# Neural-network predictions for known or invented materials (not first-principles results)

According to ML-r²SCAN+U, Mn3AgC2N6 [R3m] has a maximum ρλ over the transport axes of 160 ×10⁻¹⁶ Ω m². According to ML-r2SCAN, CeSc3Ni5B11N [I4/mmm] has a maximum ρλ over the transport axes of 31.5 ×10⁻¹⁶ Ω m². According to ML-r2SCAN, Hf2Ti6Ag4Pt3N [R3c] has a maximum ρλ over the transport axes of 59 ×10⁻¹⁶ Ω m². According to ML-r2SCAN, TiAu2Zn3 [P4mm] has a maximum ρλ over the transport axes of 26.8 ×10⁻¹⁶ Ω m². At the ML-r2SCAN level, BaIn18AgPt3Au17 [Cmm2] shows a maximum ρλ over the transport axes of 25.6 ×10⁻¹⁶ Ω m². At the ML-r2SCAN level, Mn3Rh5 [Amm2] shows a maximum ρλ over the transport axes of 17.6 ×10⁻¹⁶ Ω m². According to ML-r2SCAN, LaY3Zn9In3Au8 [P63mc] has a maximum ρλ over the transport axes of 32.8 ×10⁻¹⁶ Ω m². At the ML-r2SCAN level, SnP3 [R-3m] shows a maximum ρλ over the transport axes of 33.9 ×10⁻¹⁶ Ω m². At the ML-r2SCAN level, HfAg3 [P4/mmm] shows a maximum ρλ over the transport axes of 14.9 ×10⁻¹⁶ Ω m². At the ML-r2SCAN level, Zr4RuAu3 [P4/mmm] shows a maximum ρλ over the transport axes of 16.5 ×10⁻¹⁶ Ω m². At the ML-r2SCAN level, Pd4TlAs2 [R-3m] shows a maximum ρλ over the transport axes of 28.5 ×10⁻¹⁶ Ω m². According to ML-r2SCAN, ZnFe8Ga3 [Imma] has a maximum ρλ over the transport axes of 15.6 ×10⁻¹⁶ Ω m². At the ML-r2SCAN level, Sr2PtAs3 [P63/mmc] shows a maximum ρλ over the transport axes of 125 ×10⁻¹⁶ Ω m². At the ML-r²SCAN+rVV10 level, Ag2BeAlSe4 [P4mm] shows a maximum ρλ over the transport axes of 62 ×10⁻¹⁶ Ω m². According to ML-r²SCAN+rVV10, Ag3PuCl8 [C2/m] has a maximum ρλ over the transport axes of 218 ×10⁻¹⁶ Ω m². At the ML-r2SCAN level, Y3Bi2Ge4 [C2/m] shows a maximum ρλ over the transport axes of 48.0 ×10⁻¹⁶ Ω m². According to ML-r2SCAN, Mg8Zn5Ga2Ni3 [R-3m] has a maximum ρλ over the transport axes of 24.7 ×10⁻¹⁶ Ω m². At the ML-r2SCAN level, Ba8Se3Au2 [Cm] shows a maximum ρλ over the transport axes of 149 ×10⁻¹⁶ Ω m². At the ML-r2SCAN level, V2RuGe [P21/m] shows a maximum ρλ over the transport axes of 22.9 ×10⁻¹⁶ Ω m². According to ML-r2SCAN, Bi2InO6 [P321] has a maximum ρλ over the transport axes of 55 ×10⁻¹⁶ Ω m². At the ML-r2SCAN level, Ag4Ga2Al [I4/mmm] shows a maximum ρλ over the transport axes of 12.9 ×10⁻¹⁶ Ω m². At the ML-r²SCAN+rVV10 level, La6RhSb2 [P-62m] shows a maximum ρλ over the transport axes of 47.0 ×10⁻¹⁶ Ω m². At the ML-r2SCAN level, ScTi2Rh3 [P4/mmm] shows a maximum ρλ over the transport axes of 15.3 ×10⁻¹⁶ Ω m². According to ML-r2SCAN, Zr11Ni24Sb3Ir2 [P42/mcm] has a maximum ρλ over the transport axes of 99 ×10⁻¹⁶ Ω m².